{"compound": "interface of Ca₀.₅Pb₀.₅HfO₃ with KNbO₃, coherently strained to (001)-oriented BaSnO₃", "method": "an ML model of a dielectric-dependent hybrid + spin-orbit coupling", "remark": "this method failed a lab check", "conduction-band offset (second layer minus the first layer) [eV]": -2.41}